A fitted model's guesses for real and hypothetical materials

BaSrCaSe$_3$ (space group I4/m, tetragonal) was studied in ML-DFT-r2SCAN (remark: without LO-TO splitting), where its top zone-centre optical mode equals 204 cm-1.
Within ML-DFT-r2SCAN, Tm$_2$Fe$_3$Si$_5$ (space group P4/mnc, tetragonal) (remark: without LO-TO splitting) is found to have a top zone-centre optical mode of 465 cm-1.
Within ML-DFT-r2SCAN, PrFeB4 (space group I4/mmm) (remark: without LO-TO splitting) is found to have a top zone-centre optical mode of 955 cm-1.
Within ML-r2SCAN0, K$_6$Cd$_4$AsPO$_{12}$ (space group I$\bar{4}$2m, tetragonal) (remark: without LO-TO splitting) is found to have a top zone-centre optical mode of 978 cm-1.
LaO$_2$ (space group Immm, orthorhombic) was studied in ML-DFT-r2SCAN (remark: without LO-TO splitting), where its top zone-centre optical mode equals 915 cm-1.
BaSeO$_3$ (space group P2$_1$/m, monoclinic) was studied in ML-DFT-r2SCAN (remark: without LO-TO splitting), where its top zone-centre optical mode equals 801 cm-1.
Within ML-DFT-r2SCAN, PtTi$_9$O$_{20}$ (space group P2$_1$2$_1$2, orthorhombic) (remark: without LO-TO splitting) is found to have a top zone-centre optical mode of 861 cm-1.
MgFe7Te3O18 (space group Pccm) was studied in ML-r2SCAN+U (remark: without LO-TO splitting), where its top zone-centre optical mode equals 780 cm-1.
BaAuO$_3$ (space group R3, rhombohedral) was studied in ML-DFT-r2SCAN (remark: without LO-TO splitting), where its top zone-centre optical mode equals 630 cm-1.
Within ML-DFT-r2SCAN, GaZr$_3$N$_5$ (space group Pbam, orthorhombic) (remark: without LO-TO splitting) is found to have a top zone-centre optical mode of 766 cm-1.
Within ML-DFT-r2SCAN, SrBe$_{12}$NiN$_8$O$_2$ (space group C2/c, monoclinic) (remark: without LO-TO splitting) is found to have a top zone-centre optical mode of 1034 cm-1.
Within ML-DFT-r2SCAN, Sr$_2$MnMoN$_4$ (space group I$\bar{4}$m2, tetragonal) (remark: without LO-TO splitting) is found to have a top zone-centre optical mode of 844 cm-1.
HgV2O6 (space group C2/m) was studied in ML-DFT-r2SCAN (remark: without LO-TO splitting), where its top zone-centre optical mode equals 942 cm-1.
Within ML-r2SCAN+U, BaCoIrO6 (space group P312) (remark: without LO-TO splitting) is found to have a top zone-centre optical mode of 715 cm-1.
Within ML-r2SCAN+U, In$_2$CrNbO$_6$ (space group R3, rhombohedral) (remark: without LO-TO splitting) is found to have a top zone-centre optical mode of 719 cm-1.
Within ML-r2SCAN+rVV10, K$_2$ThCl$_6$ (space group P$\bar{3}$m1, trigonal) (remark: without LO-TO splitting) is found to have a top zone-centre optical mode of 295 cm-1.